Estimates, from a fitted model

For each compound: ML-estimated band gap [eV]; ML-estimated enthalpy of formation [eV/atom]; ML-estimated thermal expansion coefficient [10⁻⁶/K]; ML-estimated thermal conductivity [W m⁻¹ K⁻¹]
Sm₃HoHf₂S₁₀ (samarium holmium hafnium sulfide) 1.5, -2.15, 12, 1.00
K₃RbHo₂O₅ (potassium rubidium holmium oxide) 4.4, -2.62, 16, 1.31
Rb₂CaCdAs₂ (rubidium calcium cadmium arsenide) 1.0, -0.75, 22, 0.99
Sb2S0.01Se2.99 1.1, -0.26, 20, 0.93
Gd0.96La0.04H3O3 5.7, -2.09, 15, 2.79
K₂Cu₃Si₄O₁₂ 3.0, -2.37, 10, 3.80
Ba2Ge0.42P6.58Cl 1.9, -0.91, 15, 1.49
Tl₉YSe₆ (thallium yttrium selenide) 0.77, -0.60, 20, 0.441
Hg₂Al₂Te₅ (mercury aluminum telluride) 1.4, -0.42, 10, 0.76
La₂MgSn₀.₈₅Zr₀.₁₅O₆ (space group P2₁/c) 4.7, -3.24, 9, 3.31
Sr₂Pd₃O₈ (strontium palladium oxide) 1.3, -1.40, 9, 5.4
SrSbO₂N 2.5, -1.69, 15, 2.48
Sn₀.₇₉Ge₀.₂₁Se 0.9, -0.42, 15, 0.85
AgPSO₂ 3.5, -1.33, 17, 1.11
CuMg₂GaSe₄ (copper magnesium gallium selenide) 2.4, -1.01, 7.2, 2.58
Tl2CoSn0.69Pt0.31S4 1.3, -0.46, 16, 0.64